Estimates for ideal, clean interfaces

Formula & Theory & Remark & Work of interfacial separation [J/m^2] \\
\hline
rock-salt NaI(100) on top of orthorhombic P(010) & surrogate r2SCAN+rVV10 & - & 0.27 \\
tetragonal Co$_2$B(211) on top of cubic AuZn(100) & surrogate r2SCAN+rVV10 & - & 3.27 \\
L12 ScRh$_3$(100) on top of β-ThCl$_4$(001) & surrogate r2SCAN+rVV10 & this method failed a lab check: work of separation & 1.05 \\
double perovskite Ca$_3$WO$_6$(010) on top of tetragonal BaTiO$_3$(110) & surrogate r2SCAN+rVV10 & - & 2.42 \\
hexagonal SrPd$_5$(10-10) on top of cubic Cu$_3$Au(111) & surrogate r2SCAN+rVV10 & - & 3.25 \\
cubic MgAg(100) on top of orthorhombic Ru$_2$Si(001) & surrogate r2SCAN+rVV10 & - & 2.64 \\
I4/mcm CoSn2(101) on P63/mmc SrAgP(10-10) & surrogate r2SCAN+rVV10 & this method failed a lab check: work of separation & 0.92 \\
Ruddlesden-Popper Ca$_3$Ti$_2$O$_7$(110) on top of hexagonal K$_3$P(10-10) & surrogate r2SCAN+rVV10 & - & 0.89 \\
hexagonal Hf(10-11) on top of tetragonal V$_3$B$_2$(100) & surrogate r2SCAN+rVV10 & - & 4.89 \\
cubic Ni$_3$Ge(100) on top of cubic V$_3$Sb(110) & surrogate r2SCAN+rVV10 & - & 5.75 \\
tetragonal WSi$_2$(001) on top of tetragonal PtS(110) & surrogate r2SCAN+rVV10 & this method failed a lab check: work of separation & 2.88 \\
P-421c Pd4Se(100) on Pm-3m TaIr3(110) & surrogate r2SCAN+rVV10 & - & 4.8 \\